- ordered Zr₀.₈₇₅Ti₀.₁₂₅O₂ (No. 2): ML-r²SCAN polaron effective mass mp* (holes) 6.5 mₑ
- Ca2MgGaC (P4/mmm): ML-r²SCAN reflectance at 550 nm 39.9 %